Calculated results with some random noise added

monoclinic HfO2 (P21/c), La on Hf's site next to La on Hf's site | approximate HSE06 (remark: the host may rearrange around La_Hf–La_Hf(+1); a lower state of La_Hf–La_Hf(+1) may be missing; the host may rearrange around La_Hf(+2)) | binding energy with the Fermi level at the host's own trapped hole's level 0.11 eV
GeO2, vacancy-assisted Si on Ge sites (with V_Ge) carrying total charge -4, rutile | approximate r2SCAN | migration energy (along [0 0 1]) 3.06 eV
wurtzite AlN, Be on Al's site next to Mg on Al's site | approximate HSE06 | binding energy (positive if they attract) (Be_Al(0) + Mg_Al(-1) → Be_Al–Mg_Al(-1)) -0.13 eV
zinc-blende SiGe (F-43m), complex of a vacancy on the Si site and an O interstitial, an ordered alloy | approximate HSE06 (remark: v_Si–O_i(0) can rearrange into a lower defect) | binding energy (positive if they attract) (v_Si(0) + O_i(0) → v_Si–O_i(0)) 1.06 eV